YPd4B [P6/mmm] | ML-r2SCAN | N(E_F) with SOC: 0.31 per eV per atom